According to ML-DFT-r2SCAN, Zr2Ni on an AlSb(001) substrate has an interface energy of 0.0 J/m². According to ML-DFT-r2SCAN, the Y_Ta–Ta_Y double antisite in Y4TaRh5 (P4/mmm) (charge: 0) has an energy to exchange two nearby atoms of 0.3 eV.